Surrogate-model predictions

1. Ba2ZrO4(001) (I4/mmm) grown on SrZrO3(101) (Pnma): surrogate r2SCAN+rVV10 work of separation (WoS) 2.54 J m⁻²
2. SrSnO3(010) (Pnma) grown on SrHfO3(010) (Pnma): surrogate r2SCAN+rVV10 work of separation (WoS) 3.21 J m⁻²
3. ScRh3(111) (Pm-3m) grown on BaMg2Bi2(0001) (P-3m1): surrogate r2SCAN+rVV10 (remark: this method failed a lab check: work of separation) work of separation (WoS) 2.07 J m⁻²
4. ZrGe2(010) (Cmcm) grown on Ca2Ta2O7(100) (Fd-3m): surrogate r2SCAN+rVV10 (remark: this method failed a lab check: work of separation) work of separation (WoS) 0.94 J m⁻²
5. Pnnm Pd2B(101) on P42/mnm MoO2(100): surrogate r2SCAN+rVV10 work of separation (WoS) 1.98 J m⁻²
6. TaTe2(20-1) (C2/m) grown on Nb3Sn(111) (Pm-3n): surrogate r2SCAN+rVV10 work of separation (WoS) 2.06 J m⁻²
7. P63/mmc Mo2GaC(0001) on I4/mcm Hf2Ge(112): surrogate r2SCAN+rVV10 work of separation (WoS) 4.43 J m⁻²
8. In2Si2O7(110) (C2/m) grown on ZnCN2(110) (I-42d): surrogate r2SCAN+rVV10 work of separation (WoS) 0.95 J m⁻²